Estimated by a model fitted to DFT

surrogate r2SCAN+rVV10 gives the Pnma BeAl<sub>2</sub>O<sub>4</sub> (100)/Pnma BaCO<sub>3</sub> (100) interface a work of separation of 1.24 J/m². surrogate r2SCAN+rVV10 gives the P4<sub>2</sub>/mnm CrO<sub>2</sub> (110)/Fm-3m SrF<sub>2</sub> (110) interface (remark: this method failed a lab check: work of separation) a work of separation of 0.51 J/m². surrogate r2SCAN+rVV10 predicts that the P4<sub>2</sub>/mnm TaO<sub>2</sub> (101)/I4/mcm CuAl<sub>2</sub> (101) interface has a work of separation of 1.48 J/m². surrogate r2SCAN+rVV10 predicts that P63/mcm Sc5Si3(0001) on P6/mmm TiB2(0001) has a work of separation of 4.04 J/m². surrogate r2SCAN+rVV10 gives the Fm-3m Ni (100)/P-1 HfZrO<sub>4</sub> (001) [baddeleyite (001)] interface (remark: this method failed a lab check: work of separation) a work of separation of 1.89 J/m². surrogate r2SCAN+rVV10 gives the Fm-3m Co (100)/I-4 ZnGa<sub>2</sub>Se<sub>4</sub> (001) interface (remark: this method failed a lab check: work of separation) a work of separation of 2.08 J/m². surrogate r2SCAN+rVV10 predicts that Fm-3m YSb(100) on P42/mnm MnF2(110) (remark: this method failed a lab check: work of separation) has a work of separation of 1.01 J/m². surrogate r2SCAN+rVV10 gives the I4/m Nb<sub>5</sub>Se<sub>4</sub> (110)/Pm-3m Ti<sub>3</sub>AlN (110) interface a work of separation of 2.6 J/m². surrogate r2SCAN+rVV10 gives P4/mmm NbIr(100) on Pnnm Pd2B(101) a work of separation of 4.38 J/m². surrogate r2SCAN+rVV10 gives the Im-3m Nb (110)/I4/mmm K<sub>2</sub>HgO<sub>2</sub> (001) interface (remark: this method failed a lab check: work of separation) a work of separation of 0.46 J/m². surrogate r2SCAN+rVV10 predicts that the Im-3m Cs (100)/Pnma TiB (210) interface has a work of separation of 0.91 J/m². surrogate r2SCAN+rVV10 gives Fm-3m LaSb(100) on Fd-3m Ge(100) (remark: this method failed a lab check: work of separation) a work of separation of 1.14 J/m². surrogate r2SCAN+rVV10 gives the Pm-3m CoAl (110)/P4/mbm YB<sub>4</sub> (100) interface a work of separation of 2.59 J/m². surrogate r2SCAN+rVV10 gives the Fm-3m Ag (111)/Pm-3m FeNi<sub>3</sub> (100) interface a work of separation of 3.07 J/m². surrogate r2SCAN+rVV10 gives the I4/m Ti<sub>4</sub>O<sub>5</sub> (001)/Pa-3 MgSe<sub>2</sub> (100) interface (remark: this method failed a lab check: work of separation) a work of separation of 1.34 J/m². surrogate r2SCAN+rVV10 predicts that Cu(001) on WSi-ended W5Si3(110) (W5Si3 structure) (remark: this method has passed no lab check, and failed one on pairs that react) has a work of separation of 3.94 J/m².